Estimated by a model fitted to DFT

* Fm-3m Cu(100) with a P6_3/mcm Nb5N6(10-10) overlayer: ML-r2SCAN+rVV10 W_sep 3.4 J/m^2
* P42/mnm RuO2(100) on Fm-3m SrF2(111): ML-r2SCAN+rVV10 (remark: this method failed a lab check: work of separation) W_sep 0.7 J/m^2